compound  symmetry  method  bulk modulus B [GPa]
SrRhSb  Pnma  ML-r²SCAN  78